- YTa5BAs in P4mm: ML-r²SCAN worst-axis ρ_0λ 30 ×10⁻¹⁶ Ω m²
- Pd3Al in I4/mcm: ML-r²SCAN worst-axis ρ_0λ 14 ×10⁻¹⁶ Ω m²
- NiPd6Zn in P4/mmm: ML-r²SCAN worst-axis ρ_0λ 10 ×10⁻¹⁶ Ω m²
- Fe3ZnHf4 in Pmmm: ML-r²SCAN worst-axis ρ_0λ 32 ×10⁻¹⁶ Ω m²
- La3IrGa in Cmcm: ML-r²SCAN worst-axis ρ_0λ 29 ×10⁻¹⁶ Ω m²
- Eu2Ir3PtSi4 in P-4m2: ML-r²SCAN worst-axis ρ_0λ 49 ×10⁻¹⁶ Ω m²
- Li2Zr5N7 in C2/m: ML-r²SCAN worst-axis ρ_0λ 59 ×10⁻¹⁶ Ω m²
- Y2Ag4GaZn3 in P-4m2: ML-r²SCAN worst-axis ρ_0λ 18 ×10⁻¹⁶ Ω m²
- Sc2VGaP in P4/mmm: ML-r²SCAN worst-axis ρ_0λ 40 ×10⁻¹⁶ Ω m²
- Al9AgPdPt9Rh4 in P4/mmm: ML-r²SCAN worst-axis ρ_0λ 28 ×10⁻¹⁶ Ω m²
- SrMgGa3 in Cmcm: ML-r²SCAN worst-axis ρ_0λ 30 ×10⁻¹⁶ Ω m²
- Cu2GeS4 in Imma: ML-r²SCAN worst-axis ρ_0λ 45 ×10⁻¹⁶ Ω m²